Estimated by a model fitted to DFT

Crystal & Functional & Remark & Work of interfacial separation [J/m2] \\
\hline
monoclinic Ga$_{2}$O$_{3}$(100) with a monoclinic XeF$_{4}$(10$\bar{2}$) overlayer & estimated r2SCAN+rVV10 & - & 0.23 \\
orthorhombic Te$_{2}$SO$_{7}$(010) with a cubic RuAl(110) overlayer & estimated r2SCAN+rVV10 & this method failed a lab check: work of separation & 0.53 \\
cubic ScPt(110) with a hexagonal Ti$_{2}$GaC(10$\bar{1}$0) overlayer & estimated r2SCAN+rVV10 & - & 1.94 \\
P63/m Ba4Ta2O9(0001) on Fm-3m HfO2(111) & estimated r2SCAN+rVV10 & - & 0.39 \\
body-centered cubic Na(111) with a fluorite-type PtIn$_{2}$(111) overlayer & estimated r2SCAN+rVV10 & - & 1.18 \\
tetragonal CuAu(110) with a FeB-type ZrGe(001) overlayer & estimated r2SCAN+rVV10 & - & 2.44 \\
Fd-3m YPt2(110) on P63/m LaBr3(11-20) & estimated r2SCAN+rVV10 & this method failed a lab check: work of separation & 0.84 \\
P63/mmc Cd(10-11) on P6/mmm YB2(10-11) & estimated r2SCAN+rVV10 & - & 1.91 \\
wurtzite-derived Zn$_{2}$PN$_{3}$(100) with a cubic HoTl(110) overlayer & estimated r2SCAN+rVV10 & this method failed a lab check: work of separation & 1.94 \\
orthorhombic Sr$_{3}$P$_{4}$(010) with a cubic GaP(110) overlayer & estimated r2SCAN+rVV10 & - & 0.94 \\
Fm-3m NaI(110) on P42/nmc ZrO2(101) & estimated r2SCAN+rVV10 & - & 0.53 \\
orthorhombic TiSi(110) with a cubic Laves phase LuIr$_{2}$(100) overlayer & estimated r2SCAN+rVV10 & - & 3.97 \\